crystal	symmetry	system	theory	remark	result
NiP3/Si (100) stack, with interfacial Ca	-	-	ML-r2SCAN with HSE06 band edges	this method failed a lab check	electron barrier 0.11 eV
crystalline TaZrC2/a-HfSiO4, interfacial oxygen 7 nm⁻²	-	-	ML-DFT-r2SCAN	a learned potential made the glass	unrelaxed work of separation 1.33 J/m²
amorphous Hf57Mg27Zr16 oxynitride with 50% N	-	-	ML-DFT-r2SCAN	a learned potential made the glass	static dielectric constant 22.5
non-crystalline ZnHfSnOx (Zn:Hf:Sn = 68:25:7)	-	-	ML-r2SCAN+rVV10	a learned potential made the glass	Young's modulus 109 GPa
NaBiTe2	I41/amd	Te migration by the interstitial mechanism, path: the easiest	ML-r2SCAN+rVV10 on a learned potential's paths	-	migration barrier 0.20 eV
Be2InNbN4	P21	-	ML-DFT-HSE06	-	predicted band gap 3.68 eV
1L GaTe supported on RuAl (110)	-	-	ML-r2SCAN+rVV10	-	unrelaxed work of separation 1.36 J/m²
Ba1 Ge1 O8 P2	C2/m	-	ML-r2SCAN0	without LO-TO splitting	top optical phonon 1239 cm⁻¹
non-crystalline Ge–Si–As–Te (10 at.% Ge, 19 at.% Si, 5 at.% As and 66 at.% Te)	-	-	ML-r2SCAN+D3	a learned potential made the glass	predicted gap without tail states 1.13 eV
a-Zr0.6Ti0.4O1.71N0.19/4H-SiC heterojunction	-	-	ML-r2SCAN with hybrid band edges	a learned potential made the glass; this method failed a lab check	electron barrier -0.36 eV
In0.1875Al0.8125As0.875Sb0.125/GaAs heterojunction, strained to InP (110)	-	-	ML-HSE06+SOC	this method failed a lab check	hole barrier from the first layer into the second -0.36 eV
Bi1 I1 La4 O4	C2/m	-	ML-r2SCAN and HSE06	-	static permittivity 21.1
film of PtCoO2 (01-12) on SrH2 (001)	-	-	ML-r2SCAN+rVV10	this method failed a lab check	work of separation 1.52 J/m²
Au3In/6H-SiC (000-1) stack	-	-	ML-r2SCAN with HSE06 band edges	this method failed a lab check	electron barrier 2.04 eV
Ca5 N6 S2	C2/c	temp. 300 K	ML-DFT-r2SCAN	-	isotopically pure lattice thermal conductivity 3.20 W/(m K)
YSi2 (yttrium disilicide)	C2/m	-	ML-PBEsol+SOC	-	resistivity at 300 K 32.9 μΩ cm
amorphous La43Al26Ge16Ca15 oxide	-	-	ML-r2SCAN+rVV10	a learned potential made the glass	formation energy -3.24 eV/atom
non-crystalline zirconium titanium oxide (Ti/(Zr+Ti) = 0.48)	-	-	ML-r2SCAN+rVV10	a learned potential made the glass	Young's modulus 132 GPa
Ag1 Nb5	Cmmm	-	ML-DFT-r2SCAN	-	shear modulus 46.8 GPa
Ag1 Au14 Ga7 Sn1	P1	-	ML-DFT-PBEsol	-	resistivity at 300 K 30.3 μΩ cm
As2 Hf3 N1 Sb3	P-62m	-	ML-DFT-r2SCAN	-	predicted band gap 0.00 eV
NiSSe bilayer	-	-	ML-r2SCAN+rVV10	this method failed a lab check	work of separation 0.467 J/m²
Bi3 Pt1 W2	C2/m	(100) face	ML-DFT-r2SCAN	-	surface energy 0.16 J/m²
Ag2 Al6 Cd6 Ga5	P2_1/c	-	ML-r2SCAN+rVV10	-	shear modulus 20.3 GPa
CrPt3/β-Ga2O3 (-201) stack	-	-	ML-r2SCAN with HSE06 band edges	this method failed a lab check	electron barrier 0.74 eV
Cu1 F4 Hg1	I4/mcm	Hg–Cu antisite pair, charge: 0	ML-DFT-r2SCAN	-	energy to exchange two nearby atoms 1.26 eV
Ba1 O16 Pb2 S4 Sr1	P4/nmm	-	ML-DFT-r2SCAN	-	bulk modulus 55 GPa
Ag14 S15 Si4	P2_1/c	-	ML-r2SCAN+rVV10	-	mean lattice thermal conductivity with one isotope of each element at 300 K by the Boltzmann equation in r2SCAN 0.277 W/(m K)
PrAlO3 (01-12)/Ca2PI (0001)	-	-	ML-r2SCAN+rVV10 with HSE06 band edges	4f levels left out	valence offset (film less substrate) -0.86 eV
MgCN2 (magnesium carbodiimide)	I-4m2	-	ML-r2SCANh	without LO-TO splitting	top optical phonon 2238 cm⁻¹
β-AlInxGa1−xO3 (x = 0.5)/β-Al1.25In0.25Ga0.5O3 heterojunction, strained to β-AlIn0.25Ga0.75O3 (010)	-	-	an ML model of a dielectric-dependent hybrid+SOC	this method failed a lab check	hole barrier from the first layer into the second 0.11 eV
film of t-HfO2 (100) on MgSiN2 (010)	-	-	ML-r2SCAN+rVV10	this method failed a lab check	work of separation 2.15 J/m²